ML estimates (not first-principles results).

Sc2SnS4 (No. 57), 300 K | ML-r2SCAN+rVV10 | isotopically pure lattice thermal conductivity 1.47 W/m·K
Na4RuH6 (No. 167) | ML-DFT-r2SCAN | average LTC at 300 K excluding isotope scattering, from r2SCAN Boltzmann transport calculations 2.95 W/m·K
SrLaZnNbO6 (No. 2), 300 K | ML-DFT-r2SCAN | isotopically pure lattice thermal conductivity 2.53 W/m·K
Sr3B2S6 (C2/m), temperature: 300 | ML-DFT-r2SCAN | average LTC at 300 K excluding isotope scattering, from r2SCAN Boltzmann transport calculations 1.54 W/m·K
YAlTeO6 (No. 2), 300 K | ML-DFT-r2SCAN | isotopically pure lattice thermal conductivity 10.2 W/m·K
BaAgScS3 (P-421m), at 300 K | ML-r2SCAN+rVV10 | isotopically pure lattice thermal conductivity 1.53 W/m·K
Sr2CaHfZrO7 (No. 3), 300 K | ML-DFT-r2SCAN | isotopically pure lattice thermal conductivity 2.76 W/m·K
ZnIn2Se3 (No. 160), 300 K | ML-r2SCAN+rVV10 | isotopically pure lattice thermal conductivity 5.3 W/m·K